Surrogate-model predictions for possibly hypothetical materials (not first-principles results).

## vanadium diboride/β-Ga2O3(100) interface
ML-r2SCAN results
interfacial energy σ: 1.51 J m-2

## trigonal InGaAsN in P-3m1, No. 164
ML-r2SCAN results
ρ(300 K): 51 μΩ·cm

## monoclinic GaWN3 in Cc, No. 9
ML-r2SCAN results
E_form: -0.33 eV atom⁻¹

## junction between AlP0.125As0.875 and Ge0.5Si0.5 on a (001) GaAs substrate
ML-HSE06 + spin-orbit coupling results
remark: this method failed a lab check
barrier height for electrons going from AlAs0.875P0.125 to Si0.5Ge0.5: -0.14 eV

## carbon(110) (diamond structure)/antimony(0001) interface
ML-r2SCAN+rVV10 with HSE06 band edges results
electron Schottky barrier: 4.04 eV

## LaOS(110) covered by silver(100)
ML-r2SCAN+rVV10 with HSE06 band edges results
remark: this method failed a lab check
electron Schottky barrier: 1.86 eV

## trigonal Mn2Nb9CoSe24 in P3m1, No. 156
ML-r2SCAN+rVV10 results
predicted VBM–CBM gap: 0.00 eV

## In0.5Al0.125Ga0.375As/GaAs0.1875P0.8125 on GaAs(001)
ML-HSE06 + spin-orbit coupling results
remark: this method failed a lab check
barrier height for electrons going from In0.5Al0.125Ga0.375As to GaAs0.1875P0.8125: 0.37 eV

## K2Ni2PuTe4 in C2/m
ML-r2SCAN results
E_form: -0.89 eV atom⁻¹

## Sb in R-3m, dilute Mn solute
ML-r2SCAN+rVV10 results
solution enthalpy referenced to the pure solute element: 0.63 eV

## trigonal SrBi2MgTi2O9 in P3c1, No. 158
ML-HSEsol results
predicted VBM–CBM gap: 4.08 eV

## Sr0.5Ca0.5HfO3/SrSnO3 on Ba0.5Pb0.5Hf0.25Sn0.75O3(001)
an ML model of a dielectric-dependent hybrid + spin-orbit coupling results
remark: this method failed a lab check
barrier height for electrons going from Sr0.5Ca0.5HfO3 to SrSnO3: -2.54 eV

## junction between GaSb0.6875P0.3125 and GaSb0.875As0.125 on a (001) InP substrate
ML-HSE06 + spin-orbit coupling results
remark: this method failed a lab check
barrier height for holes going from GaP0.3125Sb0.6875 to GaAs0.125Sb0.875: -0.27 eV

## hexagonal La3AuGeS7 in P63, No. 173
ML-r2SCAN+rVV10 results
me*: 0.97 mₑ

## strontium fluoride (111) (fluorite type)/iron(110) interface
ML-r2SCAN+rVV10 with HSE06 band edges results
electron Schottky barrier: 3.06 eV

## tetragonal Mo2Ni9Te in P4/mmm, No. 123, V_Ni^0, Ni-rich conditions
ML-r2SCAN results
defect formation energy: 0.68 eV

## MnAlTeAs in P3m1
ML-r2SCAN+rVV10 results
me*: 1.58 mₑ

## TiB on H-terminated diamond(110)
ML-r2SCAN with HSE06 band edges results
remark: this method failed a lab check
electron Schottky barrier: 4.91 eV

## a-La2O3–Sc2O3–Al2O3 (68 mol% La2O3, 18 mol% Sc2O3, 14 mol% Al2O3)
ML-r2SCAN+rVV10 results
remark: a learned potential made the glass
formation energy: -3.66 eV atom⁻¹

## Bi4Se3S3 in Pmc21, interstitial H
an ML model of the study of a defect (r2SCAN+rVV10, against HSE06's band edges) results
remark: further charges may be stable
ΔEf of the defect at midgap under optimal growth conditions for its formation: 0.60 eV

## orthorhombic Rb2Mg14Al7Cu7S31 in Pmn21, No. 31
ML-r2SCAN+rVV10 results
E_form: -1.28 eV atom⁻¹

## sodium fluoride (100) deposited on barium antimonate (11-20)
ML-r2SCAN+rVV10 with HSE06 band edges results
barrier height for holes going from NaF to BaSb2O6: -1.47 eV

## monoclinic LiBrO2 in P21/c, No. 14
ML-r2SCAN results
mh: 3.3 mₑ

## magnesium(0001) grown on niobium monoboride (010), fit 4
ML-r2SCAN+rVV10 results
remark: this method failed a lab check
interfacial work of separation: 2.71 J m-2

## VPd2/InAlP2(001) interface
ML-r2SCAN results
interfacial energy σ: 0.00 J m-2

## ZnS0.25Se0.25Te0.5/GaAs0.125Sb0.875 on Al0.375Ga0.625Sb(110)
ML-HSE06 + spin-orbit coupling results
remark: this method failed a lab check
barrier height for electrons going from ZnS0.25Se0.25Te0.5 to GaAs0.125Sb0.875: -0.02 eV

## GaAs0.8125P0.1875/Si0.1875Ge0.8125 on GaAs(001)
ML-HSE06 + spin-orbit coupling results
remark: this method failed a lab check
barrier height for holes going from GaAs0.8125P0.1875 to Si0.1875Ge0.8125: -0.47 eV

## Cr in Im-3m, dilute Mn solute
ML-r2SCAN results
solution enthalpy referenced to the pure solute element: 0.26 eV

## TlOCN in Ima2, (100) surface
ML-r2SCAN results
surface energy σ: 0.14 J m-2

## tetragonal Zr3Zn4 in I4/mmm, No. 139, (001) slab
ML-r2SCAN results
energy of fluorine adsorption with the regularized-restored SCAN (r²SCAN) functional: -1.34 eV

## tetragonal BaSrBe4N4 in P4/mmm, No. 123
ML-HSE06 results
predicted VBM–CBM gap: 2.33 eV

## trigonal TaTe2 in P-3m1, No. 164, (Ta_Te + Te_Ta) defect complex, charge: 0
ML-r2SCAN+rVV10 results
formation energy of a pair of neighbouring anti-site defects: 4.93 eV